# A fitted model's guesses (not simulated directly)

Rh (111) on C49-structured HfSi2 (101)
functional: ML-r2SCAN+rVV10
remark: this method failed a lab check
ideal work of separation (W_sep): 4.7 J/m²

V (110) on MoSi-terminated W5Si3-structured Mo5Si3 (110)
functional: ML-r2SCAN+rVV10
remark: this method failed a lab check
ideal work of separation (W_sep): 5.0 J/m²

Au (001) on rock salt-structured LiF (001)
functional: ML-r2SCAN+rVV10
remark: this method failed a lab check
ideal work of separation (W_sep): 0.4 J/m²

Mg (0001) on orthorhombic perovskite-structured LaScO3 (010)
functional: ML-r2SCAN+rVV10
remark: this method failed a lab check
ideal work of separation (W_sep): 1.4 J/m²

CoAl (110) on ζ-Fe2N-structured V2C (110)
functional: ML-r2SCAN+rVV10
remark: this method failed a lab check
ideal work of separation (W_sep): 3.8 J/m²

Ga(010) on SrO(001) (rock salt structure)
functional: ML-r2SCAN+rVV10
remark: this method failed a lab check
ideal work of separation (W_sep): 0.8 J/m²

NiAl (110) on rhenium trioxide-structured ReO3 (110)
functional: ML-r2SCAN+rVV10
remark: this method failed a lab check
ideal work of separation (W_sep): 1.3 J/m²

Sb(0001) on Al-ended Ti2AlC(0001) (211 MAX structure)
functional: ML-r2SCAN+rVV10
remark: this method failed a lab check
ideal work of separation (W_sep): 0.8 J/m²